Task: estimate the ML-hybrid DFT (HSE06) result for $\mathrm{Cr_{Zr}}$ in cubic Sr$_{6}$ZrO$_{8}$ [Fm$\bar{3}$m] (remark: further charges may be stable).
Answer: (0/+) donor level above the valence band 1.35 eV

Task: estimate the ML-r2SCAN+rVV10 with HSE06 band edges result for RuIn$_{3}$(101)/Ga$_{4}$GeO$_{8}$(20$\bar{1}$).
Answer: valence-band offset (film minus the substrate) 4.20 eV

Q: What does ML-r2SCAN+rVV10 give for triclinic SnTePb$_{3}$S$_{3}$O$_{16}$F$_{8}$ [P$\bar{1}$]?
A: The electron effective mass m* is 3.0 m₀.

Q: What does ML-DD-RSH-CAM give for interstitial Y in Sr2Y2O5 [C2/m] (remark: further charges may be stable)?
A: The (0/+) donor level above the valence band is 6.20 eV.

Q: What does ML-DFT (r2SCAN) give for orthorhombic GeAg$_{2}$Te [Cmcm] (remark: without LO-TO splitting)?
A: The top zone-centre optical mode is 179 cm⁻¹.

Q: What does ML-DFT (r2SCAN) give for FeGe/diamond(001)?
A: The interfacial energy γ is 4.03 J/m^2.

Q: What does ML-DFT (r2SCAN) give for Mg2SiSbAsP2 [Pnma]?
A: The isotopically pure average lattice thermal conductivity at 300 K (r2SCAN, BTE) is 5.7 W/(m·K).

Q: What does ML-DFT (r2SCAN) give for tetragonal TaBe$_{2}$Zn$_{5}$N$_{4}$F$_{6}$ [I4/m]?
A: The m$_{h}$* is 3.7 m₀.

Q: What does ML-r2SCAN and r2SCAN+rVV10 give for orthorhombic BaCdTe$_{2}$ [Pnma]?
A: The total (electronic + ionic) dielectric constant is 18.0.

Task: estimate the ML-r2SCAN with HSE06's shift result for a-GeTeS (atomic ratio Ge:Te:S = 7:74:19) (remark: a learned potential made the glass; this method failed a lab check).
Answer: estimated Tauc bandgap E$_{g}$ 0.59 eV

Task: estimate the ML-r2SCAN+rVV10 result for Sb$_{2}$Te(0001) covered by rhombohedral Al$_{2}$O$_{3}$(01$\bar{1}$2) (remark: this method failed a lab check).
Answer: work of separation 0.41 J/m^2

Task: estimate the ML-HSE06 + SOC result for a ZnSe/Cd$_{0.0625}$Mg$_{0.9375}$S$_{0.4375}$Se$_{0.5625}$ heterostructure, strained to GaAs (001) (remark: this method failed a lab check).
Answer: conduction-band offset (second layer minus the first layer) 0.32 eV